Estimated by a model fitted to DFT

At the estimated HSE06 level, Al on Zr's site next to Cu on Hf's site in HfZrO4 (Pc) (an ordered alloy) shows a binding energy (positive if they attract) (Al_Zr(0) + Cu_Hf(0) → Al_Zr–Cu_Hf(0)) of 1.23 eV. At the ML-estimated HSE06 level, interstitial Cu next to interstitial Li in monoclinic HfO2 (P21/c) shows a binding energy (positive if they attract) (between neutral defects) of 1.39 eV. According to surrogate HSE06, hydrogen at an interstitial site paired with substitutional gallium on the hafnium site (Hᵢ–Ga_{Hf}) in zircon-type hafnium orthosilicate has a binding energy (positive if they attract) (Ga_Hf(-1) + H_i(+1) → Ga_Hf–H_i(0)) of 1 eV. According to estimated r2SCAN, Nb migration by the interstitial mechanism in SiGe (F-43m) (ordered zinc-blende, charge 0) has a migration barrier of 2.02 eV. According to ML-estimated HSE06, substitutional indium on the aluminum site paired with substitutional germanium on the aluminum site (InAl–GeAl) in α-aluminium oxide has a binding energy (positive if they attract) (Ge_Al(-1) + In_Al(0) → Ge_Al–In_Al(-1)) of 0.15 eV. According to ML-predicted HSE06, nitrogen at an interstitial site paired with substitutional silicon on the indium site (Nᵢ–Si_{In}) in bixbyite indium sesquioxide (remark: shallow levels aren't counted) has a transition level above valence band (+1/0) of 1.89 eV. According to surrogate HSE06, carbon at an interstitial site paired with substitutional tellurium (Cᵢ–Te_{Ge}) in diamond-cubic germanium (No. 227) (remark: shallow levels aren't counted) has a transition level above valence band (+1/0) of 0.47 eV. At the estimated HSE06 level, an oxygen divacancy (VO–VO) in baddeleyite (zirconium oxide) (remark: shallow levels aren't counted) shows a transition level above valence band (-1/-2) of 5.05 eV. At the surrogate HSE06 level, Ba on Ga's site next to interstitial K in β-Ga2O3 (C2/m) shows a binding energy (positive if they attract) (Fermi level at the host's own trapped hole's level) of -1.02 eV. According to ML-r2SCAN, Asᵢ migration in hexagonal lanthanum(III) oxide (+1 charge state) has a migration barrier of 0.97 eV. According to ML-predicted HSE06, substitutional oxygen on the silicon site paired with substitutional germanium on the silicon site (OSi–GeSi) in zinc-blende carborundum has a binding energy (positive if they attract) (Ge_Si(0) + O_Si(0) → Ge_Si–O_Si(0)) of 0.2 eV. At the ML-predicted HSE06 level, Fe migration by the vacancy mechanism in BeO (P63mc) (wurtzite, on Be's site, paired with a vacancy of Be, charge -2) shows a migration barrier of 2.23 eV. According to ML-estimated HSE06, carbon at an interstitial site paired with substitutional cadmium on the gallium site (Cᵢ–Cd_{Ga}) in alpha-gallium(III) nitride has a binding energy (positive if they attract) (Fermi level at mid-gap) of 1.12 eV. According to surrogate HSE06, sodium at an interstitial site paired with substitutional strontium on the silicon site (Naᵢ–Sr_{Si}) in α-quartz silicon dioxide has a binding energy (positive if they attract) (between neutral defects) of 6.94 eV. At the ML-estimated HSE06 level, a tungsten monovacancy paired with a tungsten-on-selenium antisite defect (VW–WSe) in 2H-tungsten(IV) selenide (No. 194) shows a binding energy (positive if they attract) (between neutral defects) of 0.79 eV. According to surrogate HSE06, substitutional silicon on the tungsten site paired with substitutional nitrogen on the sulfur site (SiW–NS) in tungstenite (tungsten disulphide) (No. 194) has a binding energy (positive if they attract) (N_S(-1) + Si_W(0) → N_S–Si_W(-1)) of 0.1 eV. According to ML-estimated r2SCAN, Ta migration by the vacancy mechanism in CoSi2 (Fm-3m) (fluorite-type, on Si's site, paired with a vacancy of Si) has a migration barrier of 2.15 eV. At the estimated r2SCAN level, the chlorine–vacancy pair moving on the nitrogen sublattice in wurtzite aluminium nitride (-1 charge state) shows a migration barrier of 4.93 eV. According to ML-HSE06, substitutional phosphorus on the oxygen site paired with substitutional indium on the tin site (PO–InSn) in rutile stannic oxide has a binding energy (positive if they attract) (In_Sn(-1) + P_O(+3) → In_Sn–P_O(+2)) of 1.98 eV. According to ML-estimated HSE06, substitutional tantalum on the lanthanum site paired with substitutional chlorine on the oxygen site (TaLa–ClO) in rhombohedral lanthanum aluminum oxide has a binding energy (positive if they attract) (Cl_O(+1) + Ta_La(0) → Cl_O–Ta_La(+1)) of 0.5 eV. According to ML-HSE06, carbon at an interstitial site paired with substitutional cadmium on the boron site (Cᵢ–Cd_{B}) in zinc-blende boron nitride has a binding energy (positive if they attract) (Cd_B(-1) + C_i(+1) → Cd_B–C_i(0)) of 1.7 eV. At the ML-estimated HSE06 level, C on Si's site next to Mg on Si's site in Si2N2O (Cmc21) shows a binding energy (positive if they attract) (between neutral defects) of 1.28 eV. According to surrogate r2SCAN, Znᵢ migration in zircon-type ZrSiO₄ (+2 charge state) has a migration barrier of 0.06 eV. According to ML-predicted HSE06, lithium at an interstitial site paired with substitutional silver (Liᵢ–Ag_{Si}) in elemental silicon-I has a binding energy (positive if they attract) (Ag_Si(-2) + Li_i(+1) → Ag_Si–Li_i(-1)) of 1.2 eV. At the estimated HSE06 level, Cl on O's site next to interstitial O in rutile GeO2 (P42/mnm) shows a binding energy (positive if they attract) (Cl_O(+1) + O_i(0) → Cl_O–O_i(+1)) of 0.03 eV. At the estimated HSE06 level, lithium at an interstitial site paired with substitutional gallium on the zinc site (Liᵢ–Ga_{Zn}) in cubic zinc telluride shows a binding energy (positive if they attract) (Ga_Zn(-1) + Li_i(+1) → Ga_Zn–Li_i(0)) of 0.61 eV. At the surrogate HSE06 level, In on Ga's site next to In on Ga's site in zinc-blende GaP (F-43m) shows a binding energy (positive if they attract) (In_Ga(0) + In_Ga(0) → In_Ga–In_Ga(0)) of 0 eV. At the estimated HSE06 level, Ruᵢ migration in rhombohedral yttrium oxide fluoride (+1 charge state) shows a migration barrier of 2.27 eV. At the surrogate r2SCAN level, the bismuth–vacancy pair moving on the molybdenum sublattice in bcc molybdenum shows a migration barrier of 1.77 eV. According to ML-predicted HSE06, hydrogen at an interstitial site paired with hydrogen at an interstitial site (Hᵢ–Hᵢ) in ZB gallium(III) arsenide has a binding energy (positive if they attract) (between neutral defects) of 2.78 eV. According to ML-estimated HSE06, substitutional oxygen paired with substitutional nitrogen (OC–NC) in carbon (No. 227) has a binding energy (positive if they attract) (Fermi level at mid-gap) of 2.95 eV. At the ML-HSE06 level, substitutional antimony on the indium site paired with substitutional nitrogen on the phosphorus site (SbIn–NP) in zinc-blende indium(III) phosphide (No. 216) shows a binding energy (positive if they attract) (N_P(0) + Sb_In(+2) → N_P–Sb_In(+2)) of -0.1 eV.